# Neural-network predictions for possibly hypothetical materials

ML-r²SCAN+rVV10 run on amorphous In52W27Ga10Sn11 oxide (remark: a learned potential made the glass) finished: per-atom formation energy = -1.97 eV atom⁻¹
ML-r²SCAN+rVV10 run on Fr2Na2HgAs2 (R-3m, No. 166) finished: estimated E_gap = 0.82 eV
ML-HSE run on NaAlSi2N4 (Fmm2, No. 42) finished: estimated E_gap = 4.87 eV
ML-r²SCAN run on NaLi2YP2 (P-3m1, No. 164) finished: m_e* = 0.51 mₑ
ML-r²SCAN run on amorphous SiO2/HfO2 with an oxide layer of 50% P and 50% Ga (remark: a learned potential made the glass; this method failed a lab check; the HfO2 is largely crystalline) finished: ΔV_T = -0.167 V
ML-r²SCAN with HSE06 band edges run on YC2 deposited on CdTe(001) (remark: this method failed a lab check) finished: E_c − E_F at the interface = 0.01 eV
ML-r²SCAN+rVV10 run on Li2SnF6 (lithium hexafluorostannate) (P-31m, No. 162), (10-11) face finished: ionization potential = 9.88 eV
an ML model of the study of a defect (r²SCAN+rVV10, against HSE06's band edges) run on Ge2TeSe (Pm, No. 6), interstitial hydrogen (H_i) (remark: further charges may be stable) finished: defect formation energy for a midgap Fermi level, minimized over the allowed atomic chemical potentials = 1.33 eV
ML-r²SCAN+rVV10 with HSE06 band edges run on Ce(001) on ZrO2(001) (baddeleyite structure) finished: E_c − E_F at the interface = 0.76 eV
ML-HSE06 with spin–orbit coupling run on CdS/CdSe heterojunction on InP(001) (remark: this method failed a lab check) finished: valence band offset (CdS relative to CdSe) = -0.65 eV
ML-r²SCAN, quasi-harmonic to first order run on Ga2GeS (I-42d) finished: mean linear thermal expansion coefficient at 300 K from r2SCAN = 8.9 10⁻⁶/K
ML-r²SCAN run on K4Sc2UCuTe8 (R3, No. 146), at 300 K finished: κ_lat without phonon-isotope scattering = 0.75 W/mK
ML-r²SCAN run on ZrN (zirconium mononitride) (P6_3/mmc, No. 194) finished: resistivity ρ at 300 K = 31.3 micro-ohm cm
ML-r²SCAN run on Y2LuTa3Ti3O18 (P2_1/m, No. 11) finished: effective mass of a hole (m*_h) = 5.0 mₑ
ML-r²SCAN+rVV10 with HSE06 band edges run on In4As3P (Pmm2, No. 25), chromium dopant on an indium site (CrIn) (remark: further charges may be stable) finished: charge-state transition level (+1/0) referenced to the VBM = 0.18 eV
ML-HSE run on SrCaLaYbAs2Au2 (P1, No. 1) finished: estimated E_gap = 0.21 eV
ML-r²SCAN run on Y4SnGeSe2 (I-4m2) finished: resistivity ρ at 300 K = 37.4 micro-ohm cm
ML-r²SCAN+rVV10 run on SrSiHfOx glass (Sr:Si:Hf = 41:37:22) (remark: a learned potential made the glass) finished: Young modulus = 73 GPa
ML-r²SCAN run on Ba2InTaO6 (barium indium tantalate) (R3, No. 146), at 300 K finished: κ_lat without phonon-isotope scattering = 3.5 W/mK
ML-RPBE run on La2Ir2Zn(110) (P4/mbm, No. 127) finished: E_ads(H) from RPBE = -0.52 eV
ML-HSE06, on the structure from HSEsol run on CaCd3Ti2Sn2O12 (P1, No. 1) finished: electronic contribution to the relative permittivity at the HSE06 level = 4.62
ML-r²SCAN with HSE06 band edges run on ZrNi2Ga deposited on Si(111) (remark: this method failed a lab check) finished: E_c − E_F at the interface = 0.37 eV
ML-r²SCAN+rVV10 run on ThGe(100) [Fm-3m] on YIr2(100) [Fd-3m], fit 3 (remark: this method failed a lab check) finished: W_sep = 3.06 J/m^2
ML-r²SCAN run on a-Ba25Sr25O50 (remark: a learned potential made the glass) finished: zero-frequency dielectric constant = 16.1
ML-r²SCAN+rVV10 with HSE06 band edges run on Si3Ge(112) [P-4m2] [diamond structure (110)]/Mg2Sn(110) [Fm-3m] finished: valence band offset (Si3Ge relative to Mg2Sn) = -0.29 eV
ML-r²SCAN+rVV10 with HSE06 band edges run on P21/m V2O5(001) on I4/mmm Cs2HgO2(001) finished: valence band offset (V2O5 relative to Cs2HgO2) = -1.74 eV
ML-r²SCAN run on Y7Mn6Si8 (C2/m, No. 12) finished: resistivity ρ at 300 K = 178 micro-ohm cm
ML-r²SCAN+rVV10 with HSE06 band edges run on CoAl(110)/SnO2(101) interface finished: E_c − E_F at the interface = -0.23 eV
ML-r²SCAN+U run on Sr3NiO4 (Pmmn, No. 59) finished: m_e* = 2.60 mₑ
ML-HSE06 with spin–orbit coupling run on In0.875Al0.125As0.5P0.5/Ge heterojunction on GaAs(001) (remark: this method failed a lab check) finished: valence band offset (In0.875Al0.125As0.5P0.5 relative to Ge) = -0.59 eV
ML-r²SCAN+U run on Mg3Ni5O8 (R-3m, No. 166) finished: effective mass of a hole (m*_h) = 1.96 mₑ
ML-r²SCAN run on AlO2(20-1) (C2/m, No. 12) finished: ionization potential = 7.38 eV